However they are worded, all statements below give machine-learned estimates of the named method's results, not calculations or measurements. Some random noise has been added.

In the surrogate r2SCAN meta-GGA description of the Be (hcp)/SiGe(100) interface with the Zn_Si substitutional defect (remark: an idealized interface), the dopant segregation energy is -0.74 eV.
Here the best-site segregation energy (interface minus semiconductor interior) for a single cobalt interstitial at the interface that Si(111) forms with Mo3P (remark: an idealized interface) is given by surrogate r2SCAN meta-GGA as -1.9 eV.
Going by surrogate r2SCAN meta-GGA, the best-site segregation energy (interface minus semiconductor interior) for antimony occupying one Si site at an interface site in the a-Al0.6Si0.4O1.7/Si(100) stack (remark: an idealized interface; a learned potential made the glass) should be -0.23 eV.
System: an interface between TaB2 (AlB2 type) and Si(100) containing carbon substituting for Si (remark: an idealized interface); functional: surrogate r2SCAN meta-GGA; segregation energy per dopant atom: about -0.6 eV.
In this work, the energy of segregation (dopant at the optimal interface site minus dopant in the semiconductor) for one sulfur atom in place of a host Si atom where Nb4N5 (relaxed from COD 1539323) meets Si(100) (remark: an idealized interface) at the surrogate r2SCAN meta-GGA level is -1.71 eV.
Density functional theory with surrogate r2SCAN meta-GGA puts the best-site segregation energy for interstitial molybdenum at the interface between V3B2 (relaxed from COD 1510850) and Si(100) (remark: an idealized interface) at about -2.6 eV.
Next is an extra sodium atom between lattice sites at the a-Y2O3/Si(100) interface (remark: an idealized interface; a learned potential made the glass), where surrogate r2SCAN meta-GGA puts the dopant segregation energy (best interface site relative to the semiconductor interior, negative if the interface is preferred) at -2.28 eV.
We report the surrogate r2SCAN meta-GGA interface segregation energy (lowest-energy interface site minus semiconductor bulk site) for the Nb_i defect placed at the ScGe-on-Si(100) interface (remark: an idealized interface) as about -3.0 eV.
According to surrogate r2SCAN meta-GGA, the dopant segregation energy (positive if the dopant prefers the semiconductor interior to every interface site) for an extra chromium atom between lattice sites located at the Si(110)/Hf boundary (remark: an idealized interface) equals -2.40 eV.
We report the surrogate r2SCAN meta-GGA interface segregation energy (lowest-energy interface site minus semiconductor bulk site) for tellurium on a host lattice site at the Mo/Si(100) interface (remark: an idealized interface) as -1.0 eV.
Using surrogate r2SCAN meta-GGA, we find that the bulk-to-interface transfer energy (dopant energy at the best interface site minus that in the semiconductor) for one scandium atom in an interstitial position in the interfacial region of Mo3Ge/Si(110) (remark: an idealized interface) is -2.9 eV.
Turning to the vanadium interstitial at the boundary between Ge(100) and a film of Er5Si3 (remark: an idealized interface), the surrogate r2SCAN meta-GGA dopant segregation energy (best interface site relative to the semiconductor interior, negative if the interface is preferred) amounts to -2.2 eV.
Result for gold at an interstitial site at the TiSi2/Ge(110) interface (remark: an idealized interface), surrogate r2SCAN meta-GGA level, bulk-to-interface segregation energy: -3.0 eV.
Surrogate r2SCAN meta-GGA puts the bulk-to-interface segregation energy for the Nb3Pt (relaxed from COD 1538015)/Si(110) heterointerface hosting a single boron interstitial (remark: an idealized interface) at -4.1 eV.
The surrogate r2SCAN meta-GGA interfacial dopant segregation energy for one hafnium atom in an interstitial position located at the Si(111)/Mo (bcc) boundary (remark: an idealized interface) is -2.81 eV.
